Q: What does ML-r2SCAN give for Mg2Y on Si(111), with segregated F?
A: The specific interface energy γ$_{i}$ is -1.66 J/m^2.

Q: What does ML-r²SCAN+rVV10 give for single-layer ZrS$_{2}$ on an In(001) electrode?
A: The unrelaxed interfacial cleavage energy is 0.53 J/m^2.

Q: What does ML-HSE06 give for cubic Ca$_{2}$TiCd$_{2}$Sn$_{3}$O$_{12}$ [P2$_{1}$3, No. 198]?
A: The predicted band gap is 3.90 eV.

Q: What does ML-r2SCAN give for tetragonal KNa$_{2}$NbO$_{4}$ [I$\bar{4}$2m, No. 121]?
A: The effective mass of a hole (m*$_{h}$) is 7.2 m_0.

Task: estimate the ML-r²SCAN+rVV10 result for a Nb$_{2}$AlC(0001) (P6$_{3}$/mmc)/YBO$_{3}$(100) (Cmcm) junction (remark: this method failed a lab check).
Answer: work of separation per unit area 1.67 J/m^2

Q: What does ML-r²SCAN+rVV10 give for Ba4Sr4Sb4H2O [C2/m]?
A: The bulk elastic modulus is 34.9 GPa.

Q: What does ML-r²SCAN+rVV10 with HSE06 band edges give for a film of Sb(0001) on La$_{2}$SiO$_{5}$($\bar{1}$01)?
A: The electron injection barrier is 3.51 eV.

Task: estimate the ML-r²SCAN+rVV10 result for orthorhombic MgInGe$_{2}$B$_{2}$ [Pmn2$_{1}$, No. 31].
Answer: bulk elastic modulus 90 GPa

Task: estimate the ML-r2SCAN result for monoclinic Ti$_{4}$NbV$_{3}$CoMo$_{10}$ [P2/c, No. 13].
Answer: shear elastic modulus 69 GPa

Q: What does ML-r2SCAN give for cubic Ba$_{12}$Pd$_{6}$Sn [Im$\bar{3}$, No. 204]?
A: The bulk elastic modulus is 20.0 GPa.

Q: What does an ML model of a dielectric-dependent hybrid+SOC give for K0.5Na0.5TaO3/YScO3 on BaSnO3(001) (remark: this method failed a lab check)?
A: The conduction-band offset (YScO$_{3}$ minus K$_{0.5}$Na$_{0.5}$TaO$_{3}$) is 2.49 eV.

Task: estimate the ML-r²SCAN+rVV10 with HSE06 band edges result for the CoGa$_{3}$(001) (P4$_{2}$/mnm)/ZnTe(100) (F$\bar{4}$3m) interface (remark: this method failed a lab check).
Answer: electron injection barrier 1.47 eV